# Machine-learning estimates for materials that may not exist (not first-principles results)

When the Be3Co–a-ZrO2 interface, with 4.5 interfacial O atoms per nm² is calculated with ML-DFT-r2SCAN (remark: a learned potential made the glass), the work per unit area to separate the interface without relaxation is 3.9 J m-2.